At the ML-r²SCAN level, the (001) surface of Ag5HgIn2 (space group Amm2) shows a work function of 4.26 eV. At the ML-r²SCAN level, the (0001) facet of LaSc$_{3}$N$_{4}$ (space group R-3m) shows a work function of 2.12 eV. At the ML-r²SCAN level, the (101) surface of Sc3Ta2C4 (space group C2/m) shows a work function of 3.58 eV. According to ML-r²SCAN, the (01-13) surface of La2MgTi6CuMo (space group P3m1) has a work function of 3.31 eV. At the ML-r2SCAN+rVV10 level, the (102) facet of CoRuS$_{2}$ (space group P-4m2) shows a work function of 5.04 eV. At the ML-r²SCAN level, the (101) facet of YIrAg (space group Cmcm) shows a work function of 3.69 eV. According to ML-r²SCAN, the (001) surface of ScCoIr (space group C2/m) has a work function of 3.47 eV. According to ML-r²SCAN, orthorhombic CeAu3La3 (012) (space group Pmmn, No. 59) has a work function of 2.88 eV.